{"formula": "orthorhombic Mg12Ge3B7Ir4", "sg": "Pmmm, #47", "xc": "ML-r2SCAN", "permittivity at 633 nm (ε1)": 5.0}
{"formula": "triclinic Ti2Ta4Nb5", "sg": "P-1, #2", "xc": "ML-r2SCAN", "permittivity at 633 nm (ε1)": -4.8}
{"formula": "cubic Ru13Zr16", "sg": "I-43m, #217", "xc": "ML-r2SCAN", "permittivity at 633 nm (ε1)": 4.7}
{"formula": "tetragonal Mn2NH", "sg": "I-42d, #122", "xc": "ML-r2SCAN", "permittivity at 633 nm (ε1)": 4.5}
{"formula": "tetragonal Ba2Ca4IrRuRh2", "sg": "P4/nmm, #129", "xc": "ML-r2SCAN", "permittivity at 633 nm (ε1)": 0.0}
{"formula": "rhombohedral Sc3In3CaSe8", "sg": "R-3m, #166", "xc": "ML-r2SCAN+rVV10", "permittivity at 633 nm (ε1)": 11.5}
{"formula": "cubic Ca2InZn", "sg": "Fm-3m, #225", "xc": "ML-r2SCAN", "permittivity at 633 nm (ε1)": -4.7}
{"formula": "monoclinic Ba4Y3S8", "sg": "C2/m, #12", "xc": "ML-r2SCAN", "permittivity at 633 nm (ε1)": 3.6}
{"formula": "orthorhombic Sc3SiB6", "sg": "Pmma, #51", "xc": "ML-r2SCAN", "permittivity at 633 nm (ε1)": 4.1}
{"formula": "tetragonal Pm4Pd15Sb", "sg": "P4/mmm, #123", "xc": "ML-r2SCAN", "permittivity at 633 nm (ε1)": 11.7}
{"formula": "monoclinic Ni7In3", "sg": "C2/m, #12", "xc": "ML-r2SCAN", "permittivity at 633 nm (ε1)": -9.0}
{"formula": "Y2PPd3Al4", "sg": "P-4m2", "xc": "ML-r2SCAN", "permittivity at 633 nm (ε1)": -5.4}